Machine-learning estimates for real and hypothetical materials:

Formula  Space group  Method  Shear modulus μ [GPa]
Mg6SiSe8  Fm-3m  ML-r²SCAN+rVV10  40.6
ordered BaIn3.5Ga0.5  P-4m2  ML-r²SCAN  18.0
NiPrSb  F-43m  ML-r²SCAN+rVV10  49
Ga2PtZr2  P4/mbm  ML-r²SCAN  85
Ni8CrV  P4/nmm  ML-r²SCAN  105
ZrV3Te4  P-3m1  ML-r²SCAN  42.0
Re2Be7Sr7Si8P2  C2/c  ML-r²SCAN+rVV10  51
Ni2HoP2  I4/mmm  ML-r²SCAN  94